1. calcium manganese nitride (Ca2MnN2) (space group C2/m, monoclinic), calcium hopping between interstitial positions, ion charge: 2, path: the easiest: ML-HSE06 on a learned potential's paths migration energy barrier 0.5 eV
2. SrSO3 (strontium sulfite) (space group C2/m, monoclinic), strontium vacancy (V(Sr)) diffusion, ion charge: 2, path: the easiest: ML-r2SCAN+U on a learned potential's paths migration energy barrier 1.5 eV
3. CuTiO3 (copper titanate) (space group Pm-3m, cubic), oxygen vacancy (V(O)) diffusion, ion charge: -2, path: the easiest: ML-r2SCAN on a learned potential's paths migration energy barrier 0.5 eV
4. calcium tantalum indium oxide (Ca3Ta2In2O11) (space group Immm, orthorhombic), oxygen hopping between interstitial positions, path: the easiest: ML-r2SCAN on a learned potential's paths migration energy barrier 1.3 eV
5. zinc gallium tin nitride (ZnGa2SnN4) (space group Pna2_1, orthorhombic), nitrogen vacancy (V(N)) diffusion, ion charge: -3, path: the easiest: ML-r2SCAN on a learned potential's paths migration energy barrier 1.9 eV
6. KCu(CO3)F (space group Pmc21), F migration by the vacancy mechanism, charge: -1, path: the easiest: ML-HSE06 on a learned potential's paths migration energy barrier 0.5 eV
7. Pt-Bi compound Pt2Bi5 (space group C2/c, monoclinic), bismuth hopping between interstitial positions, path: the easiest: ML-r2SCAN on a learned potential's paths migration energy barrier 0.3 eV
8. CuNiVO4 (space group Cmcm), Cu migration by the interstitial mechanism, charge: 1, path: the easiest: ML-r2SCAN on a learned potential's paths migration energy barrier 0.1 eV
9. CuInS2 (copper indium sulfide) (space group I-42d, tetragonal), copper hopping between interstitial positions, path: the easiest: ML-r2SCAN on a learned potential's paths migration energy barrier 0.1 eV
10. yttrium silver oxide (YAgO2) (space group P321, trigonal), silver vacancy (V(Ag)) diffusion, ion charge: 3, path: the easiest: ML-r2SCAN on a learned potential's paths migration energy barrier 0.5 eV
11. ordered InAs0.5P0.5 (space group Pna2_1, orthorhombic), indium hopping between interstitial positions, ion charge: 3, path: the easiest: ML-r2SCAN+rVV10 on a learned potential's paths migration energy barrier 0.7 eV
12. Ca-Pt-Sn compound CaPtSn (space group R-3m, rhombohedral), calcium vacancy (V(Ca)) diffusion, path: the easiest: ML-r2SCAN on a learned potential's paths migration energy barrier 1.4 eV